# Surrogate-model predictions for materials that may not exist (not first-principles results)

When the rhombohedral Co<sub>2</sub>GeO<sub>4</sub>(01-11) surface [R-3m] is calculated with ML-r2SCAN meta-GGA, the ionisation energy is 4.97 eV.

We ran ML-r2SCAN meta-GGA on the monoclinic InBa<sub>2</sub>O<sub>3</sub>F(110) surface [Pc] and found that its ionisation energy is 4.17 eV.

We ran ML-r2SCAN meta-GGA on the orthorhombic MnZrO<sub>3</sub>(011) surface [Pnma] and found that its ionisation energy is 4.68 eV.

When the orthorhombic SnHfO<sub>4</sub>(010) surface [Cmmm] is calculated with ML-r2SCAN+rVV10, the ionisation energy is 7.66 eV.

We ran ML-r2SCAN+U on the orthorhombic VCrO<sub>2</sub>Br<sub>2</sub>(100) surface [Pmm2] and found that its ionisation energy is 5.79 eV.

We ran ML-r2SCAN+rVV10 on the tetragonal Sc<sub>3</sub>AgAs<sub>2</sub>Te<sub>2</sub>(001) surface [P-4m2] and found that its ionisation energy is 5.16 eV.

When the cubic CdS<sub>2</sub>(201) surface [Pa-3] is calculated with ML-r2SCAN meta-GGA, the ionisation energy is 5.28 eV.

We ran ML-r2SCAN+rVV10 on the (11-23) surface of BaCd2Ta6O18 [R-3m] and found that its ionisation energy is 6.86 eV.